Estimated by a model fitted to DFT

Pnma Sn2S3 (001) with a Pnma Ir3Si4 (100) overlayer
functional: ML-estimated r²SCAN+rVV10
remark: this method failed a lab check: work of separation
work of separation (WoS): 1.22 J/m2

Pnma YScO3 (001) with a P63/mmc Be (0001) overlayer
functional: ML-estimated r²SCAN+rVV10
remark: this method failed a lab check: work of separation
work of separation (WoS): 1.65 J/m2

Pm-3n Cr3Si (110) with a Pm-3m TmIn3 (111) overlayer
functional: ML-estimated r²SCAN+rVV10
work of separation (WoS): 3.26 J/m2

Pna21 ZnCl2(100) on Pmn21 Cu2CdGeS4(010)
functional: ML-estimated r²SCAN+rVV10
work of separation (WoS): 0.66 J/m2

F-43m BeTe (111)B with a P4/mmm FePt (101) overlayer
functional: ML-estimated r²SCAN+rVV10
remark: this method failed a lab check: work of separation
work of separation (WoS): 1.14 J/m2

R-3m Sr2NI (0001) with a P4/mmm FePt (101) overlayer
functional: ML-estimated r²SCAN+rVV10
remark: this method failed a lab check: work of separation
work of separation (WoS): 0.32 J/m2

P63/mmc V2AlC (0001) with a P63/mmc TiSe (10-10) overlayer
functional: ML-estimated r²SCAN+rVV10
work of separation (WoS): 3 J/m2

R-3m As (0001) with an I4/mmm Pa (101) overlayer
functional: ML-estimated r²SCAN+rVV10
work of separation (WoS): 2.63 J/m2

Rh(001) on N-ended Ta2N(11−21) (ε-Fe2N structure)
functional: ML-estimated r²SCAN+rVV10
remark: this method has passed no lab check, and failed one on pairs that react
interfacial cleavage energy: 3.82 J/m2

Cmcm VB (010) with a P63/mmc Tc (0001) overlayer
functional: ML-estimated r²SCAN+rVV10
work of separation (WoS): 5.7 J/m2

Fm-3m SrF2 (111) with a P63/mmc NbSe2 (0001) overlayer
functional: ML-estimated r²SCAN+rVV10
remark: this method failed a lab check: work of separation
work of separation (WoS): 0.27 J/m2

P-3m1 HfTe2 (0001) with a Pm-3m PrMg (110) overlayer
functional: ML-estimated r²SCAN+rVV10
work of separation (WoS): 1.28 J/m2

Fm-3m Na2Te(110) on Ia-3 Dy2O3(110)
functional: ML-estimated r²SCAN+rVV10
work of separation (WoS): 0.75 J/m2

P-3m1 Ag2F (10-10) with a C2/m NbSb2 (10-1) overlayer
functional: ML-estimated r²SCAN+rVV10
work of separation (WoS): 1.1 J/m2

Pm-3n V3Sn (100) with a R-3m PdCoO2 (0001) overlayer
functional: ML-estimated r²SCAN+rVV10
work of separation (WoS): 5.04 J/m2

Pm-3m SmRh(100) on P6/mmm TaB2(10-12)
functional: ML-estimated r²SCAN+rVV10
work of separation (WoS): 4.35 J/m2